Approximate values: calculated results with some random noise added.

The approximate r2SCAN result for the lowest energy found at a separation of 3.75 Å relative to the nearest-neighbor pair (charge state 0) of the F_O–La_Zr center in m-ZrO₂ is about 0.13 eV.
For the Li_Al–S_N center in AlN, the binding energy of the complex (energy cost of separating the pair) for neutral pair from neutral constituents at the approximate HSE06 level of theory is 6.0 eV.
Based on approximate r2SCAN+rVV10 with HSE06 band edges, the conduction band offset E_c(top layer) − E_c(bottom layer) for 1L-PdS₂/1L-HfSe₂ is estimated at about 0.91 eV.
For the conduction band offset E_c(film) − E_c(substrate) of the Ba₃TiS₅(001)/AgAlSe₂(101) heterointerface, approximate r2SCAN+rVV10 with HSE06 band edges yields 0.14 eV.
